Properties predicted by machine learning for real and hypothetical materials.

CsLi2ScO3 [Ama2]
functional: ML-hybrid DFT (HSE06)
estimated least direct gap: 5.4 eV

KSrMgH3S [P4/nmm]
functional: ML-hybrid DFT (HSE06)
estimated least direct gap: 4.0 eV

Sm3ScSe2O4 [R3m]
functional: ML-hybrid DFT (HSE06)
remark: 4f levels left out
estimated least direct gap: 3.2 eV

CsUO3 [Pm-3m]
functional: ML-DFT (r2SCAN)
estimated least direct gap: 1.9 eV

Sr3InGaO6 [R3m]
functional: ML-hybrid DFT (HSE06)
estimated least direct gap: 3.9 eV

K2Tb2CeMg3TiO12 [C2/c]
functional: ML-DFT (r2SCAN)
remark: 4f levels left out
estimated least direct gap: 0.7 eV

Ba3La2Sn4 [P21/c]
functional: ML-DFT (r2SCAN)
estimated least direct gap: 0.3 eV

Th3TeO8 [Cm]
functional: ML-r²SCAN+rVV10
estimated least direct gap: 3.5 eV

Ca3TaAg2PO12 [Cc]
functional: ML-DFT (r2SCAN)
estimated least direct gap: 1.1 eV

MgCa2(PO4)2 [P-1]
functional: ML-hybrid DFT (HSE06)
estimated least direct gap: 7.2 eV

K2Zr(NH2)6 [P4_2nm]
functional: ML-DFT (r2SCAN)
estimated least direct gap: 3.6 eV

Ag8Mg3Ga4HfF28 [Pmc2_1]
functional: ML-HSEsol
estimated least direct gap: 2.7 eV

Rb2La2US6 [C2/m]
functional: ML-r²SCAN+rVV10
estimated least direct gap: 1.0 eV

CsCr2F7 [P2/m]
functional: ML-r²SCAN+U
estimated least direct gap: 3.2 eV

PtLa6Si3B6O24F2 [P-1]
functional: ML-DFT (r2SCAN)
estimated least direct gap: 2.8 eV

PbSnF6 [R-3m]
functional: ML-DFT (r2SCAN)
estimated least direct gap: 5.1 eV